| compound | method | remark | electron barrier [eV] |
|---|---|---|---|
| NbO/Si(001) interface, with In segregation | ML-r2SCAN with HSE06 band edges | this method failed a lab check | 0.5 |
| Au2Ga/Si(111) interface, with Se segregation | ML-r2SCAN with HSE06 band edges | this method failed a lab check | 0.5 |